crystal, symmetry, method, interband ε2 (1.25 eV)
Cr10InCu3S12, P1, ML-r2SCAN, 7.1
Ca2Y3AlSi4, P-4m2, ML-r2SCAN, 16.9
MnMoAl, Cmcm, ML-r2SCAN, 32.7
Sc6SbAu, P4/mmm, ML-r2SCAN, 27.5
Gd4Au3Ga, R-3m, ML-r2SCAN, 20.6
Y2PdIn, P4/mmm, ML-r2SCAN, 20.3
Co3Ni4Cu, P-6m2, ML-r2SCAN, 32.9
PrNi3Pd6, Pmmn, ML-r2SCAN, 34.6